Properties predicted by machine learning

[ML-r²SCAN] TiIr deposited on 3C-SiC(001): interface energy per unit area = 1.16 J/m²
[ML-r²SCAN] La₂Si₄PtO₁₃ in C2/c: high-frequency relative permittivity = 3.40
[ML-r²SCAN] BaRh₂Sn in R3̄m: formation energy per atom = -0.48 eV/atom
[ML-r²SCAN with HSE06 band edges] PdSn₃ deposited on H-terminated diamond(110) (remark: this method failed a lab check): Ec − EF at the interface = 4.91 eV
[ML-r²SCAN] SrCa₂CuF₈ in P1̄: electron band mass = 34 m₀
[ML-r²SCAN] LiCu₄ in I4/m: formation energy per atom = 0.00 eV/atom
[ML-HSE] BaLaSrTaO6 in R3: predicted band gap = 5.44 eV
[ML-HSE] PtH₁₄C₁₀O₄ in P1̄, (001) facet, from the bulk band edges: VBM depth below vacuum = 5.26 eV
[ML-HSE] non-crystalline AlMgScOx (Al:Mg:Sc = 45:31:24) (remark: a learned potential made the glass): predicted bandgap energy with band tails included = 5.08 eV
[ML-r²SCAN+rVV10] MnRh₂Te₄ in C2/m: rigidity modulus = 32.5 GPa
[ML-RPBE] Zn₂SnSiN₄ in Pmn2₁, (010) facet: DFT-RPBE adsorption energy E_ads of O = 2.40 eV
[ML-r²SCAN+rVV10 with HSE06 band edges] GeS₂ in P2₁/c, N-on-Ge substitution (remark: further charges may be stable): (+1/0) level relative to the valence band maximum = 1.38 eV